ML-r²SCAN with HSE06 band edges gives S on As's site in Be2SnGeAs4 [I-4] (in the growth that favours it most) (remark: further charges may be stable) a formation energy (EF = Eg/2) of 1.66 eV.